{"compound": "Cd(0001) on NiSi2(111) (fluorite structure)", "method": "ML-r2SCAN+rVV10", "remark": "this method failed a lab check", "work of separation [J/m²]": 1.28}
{"compound": "monolayer PdS2 on Mo(111)", "method": "ML-r2SCAN+rVV10", "unrelaxed work of separation [J/m²]": 5.35}